Machine-learning estimates, not calculations

Compound  Case  Method  Migration barrier [eV]
4H-SiC  diffusion of silicon-site molybdenum via silicon vacancies, q = +2  ML-estimated HSE06  5.75